# Output of a DFT surrogate for known or invented materials

formula; space group; system; theory; remark; result
ScGa7N8; Cm; Zr on Sc's site; ML-hybrid DFT (HSE06); further charges may be stable; transition level above valence band (+1/0) 3.38 eV
a-Ta0.58Sc0.42O1.31N0.51; -; -; an ML model of a learned potential; -; density 6.09 g/cm³
largely disordered Zr3Cr deposited on a-Al2O3; -; -; ML-DFT (r2SCAN); a learned potential made the glass; unrelaxed work of separation 4.00 J/m²
La in Ru at 600 K; -; -; ML-DFT (r2SCAN); -; free energy of segregation to grain boundaries -1.61 eV
zinc tin sulfide Zn9SnS10; C2; substitutional antimony impurity at the tin site; ML-DD-RSH-CAM; further charges may be stable; transition level above valence band (+1/0) 1.62 eV
crystalline W3TaN4 deposited on a-HfO2; -; -; ML-DFT (r2SCAN); "a learned potential made the glass; this method failed a lab check"; effective work function 4.75 eV
zinc metal; Fm-3m; (331)-oriented surface; an ML model of the study of adsorption in HSE06+D4 (starting from r2SCAN's structures); -; adsorption energy of O by HSE06+D4 0.57 eV
tetragonal RuIn3(001) with a rhombohedral Al2O3(01-12) overlayer; -; -; ML-r2SCAN+rVV10; this method failed a lab check; work of separation 0.81 J/m²